Values estimated by a neural network for possibly hypothetical materials (not simulated directly):

[ML-r2SCAN] Sr6P6Ir5Rh10 in #216: 11 component of the elastic stiffness tensor in Voigt notation = 223 GPa
[ML-r2SCAN] rubidium copper fluoride Rb3CuF7 in #127: 11 component of the elastic stiffness tensor in Voigt notation = 45 GPa
[ML-r2SCAN] LaAu6Re4 intermetallic in #187: 11 component of the elastic stiffness tensor in Voigt notation = 258 GPa
[ML-r2SCAN] bismuth gallium sulfide Bi3GaS2 in #71: 11 component of the elastic stiffness tensor in Voigt notation = 95 GPa
[ML-r2SCAN] Ho6Sb5Se in #12: 11 component of the elastic stiffness tensor in Voigt notation = 128 GPa
[ML-r2SCAN] HInAs2O7 in #4: 11 component of the elastic stiffness tensor in Voigt notation = 98 GPa
[ML-r2SCAN+rVV10] Ni21Sn2Ge8Bi14Pd3 in #187: 11 component of the elastic stiffness tensor in Voigt notation = 179 GPa
[ML-r2SCAN] calcium yttrium tantalum oxide Ca2YTaO6 in #7: 11 component of the elastic stiffness tensor in Voigt notation = 237 GPa
[ML-r2SCAN] cesium sodium scandium fluoride Cs2NaScF6 in #225: 11 component of the elastic stiffness tensor in Voigt notation = 71 GPa
[ML-r2SCAN] IrPtZn2 intermetallic in #139: 11 component of the elastic stiffness tensor in Voigt notation = 298 GPa
[ML-r2SCAN+U] magnesium copper oxide Mg3Cu2O8 in #64: 11 component of the elastic stiffness tensor in Voigt notation = 228 GPa
[ML-r2SCAN] AuRh2Zn intermetallic in #225: 11 component of the elastic stiffness tensor in Voigt notation = 233 GPa
[ML-r2SCAN] cerium platinum silicide Ce2PtSi3 in #8: 11 component of the elastic stiffness tensor in Voigt notation = 162 GPa
[ML-r2SCAN] Ti2CoRu2CuAl2 in P-4m2: 11 component of the elastic stiffness tensor in Voigt notation = 338 GPa
[ML-r2SCAN] V2NBi in #194: 11 component of the elastic stiffness tensor in Voigt notation = 163 GPa
[ML-r2SCAN] La6AuAl2 intermetallic in #189: 11 component of the elastic stiffness tensor in Voigt notation = 61 GPa